Wherever a method is named below, the value is a machine-learned estimate of what it would give, not a calculation or measurement. Some random noise has been added.

When the Pb(111)/Pb-ended PbTiO3(100) (tetragonal perovskite structure) interface with an amount of C equivalent to 1.12 ML (remark: this method failed a lab check: a work of adhesion's change between two substrates) is treated with estimated r2SCAN+rVV10, the work of separation (relaxed, with the impurity staying on whichever surface gives the lower energy) is 0.50 J/m2.
Based on estimated r2SCAN, the relaxed separation work for Cu(001)/CoSi(110) (FeSi structure) with H at a dose of 7.4e14 cm^-2 between film and substrate (remark: not checked against measurements) is estimated at about 1.9 J/m2.
In the case of an overlayer of W(110) on rock salt-type TaN(110) with an amount of F equivalent to 0.83 ML at the buried interface (remark: this method has passed no lab check, and failed one on pairs that react), the relaxed separation energy per unit area from estimated r2SCAN+rVV10 is 0.6 J/m2.
For the Y(0001)/Ta2C(01-11) (anti-CdI2 structure) interface after the addition of 12.9 atoms/nm² of Si (remark: not checked against measurements), the relaxed film-substrate work of separation expected from estimated r2SCAN is 2.81 J/m2.
The estimated r2SCAN prediction for the interfacial work of separation (both surfaces relaxed, impurity retained by the one that binds it more strongly) of the Pd(111)/anti-CdI2-type Ta2C(01-12) stack with N at an areal density of 13.3 nm^-2 between the layers (remark: not checked against measurements) is about 1.0 J/m².
When Mo(110) on rock salt-type TiN(110) with an amount of O equivalent to 0.95 ML between them (remark: this method has passed no lab check, and failed one on pairs that react) is treated with estimated r2SCAN+rVV10, the work of separation (relaxed separated slabs minus the joined interface, per unit area, with the impurity on its preferred side) is 2.8 J/m².
When a film of Mg(0001) on ζ-Fe2N-type Mo2C(111) with an amount of C equivalent to 1/2 ML at the interface (remark: not checked against measurements) is treated with estimated r2SCAN, the film-substrate work of separation (including relaxation, with the impurity remaining on the surface where it is more stable) is 3.1 J/m2.
The estimated r2SCAN+rVV10 data give the film-substrate work of separation (including relaxation, with the impurity remaining on the surface where it is more stable) for Ca(111)/Ti-ended Ti2AlC(0001) (211 MAX structure) with S at 13.5 atoms per nm² between film and substrate (remark: this method has passed no lab check, and failed one on pairs that react) as about 2.9 J/m².
For a layer of Ru(0001) on a substrate of PbO(001) (litharge structure) with 7.4 F atoms per square nanometre sandwiched between them (remark: not checked against measurements), the estimated r2SCAN relaxed film-substrate work of separation is about 0.6 J/m2.
Our estimated r2SCAN estimate of the work of separation for the Sb(0001)/TiSi2(001) (C54 structure) interface with 1.2e15 H atoms per square centimetre (remark: not checked against measurements) is 0.3 J/m2.
The short answer is that the estimated r2SCAN+rVV10 separation energy per unit area (after relaxation, impurity kept on the side that minimizes the energy) for the Cr(110)/LaOBr(001) (matlockite structure) interface with H at an areal density of 4.9 nm^-2 (remark: this method failed a lab check: a work of adhesion's change between two substrates) is about 0.3 J/m2.
